crystal, symmetry, theory, modulus of elasticity in tension [GPa]
rhombohedral Li6Pd12Sb, R-3, ML-r2SCAN+rVV10, 98
cubic AuCo5S8, F-43m, ML-DFT-r2SCAN, 124